Machine-learning estimates:

Within ML-DFT-r2SCAN, BaY₃B₂ (P6/mmm) is found to have a r.m.s. Fermi speed of 2.9 ×10⁵ m/s.
PdNi₄Sb₂ (P4/mmm) was studied in ML-DFT-r2SCAN, where its r.m.s. Fermi speed equals 4.3 ×10⁵ m/s.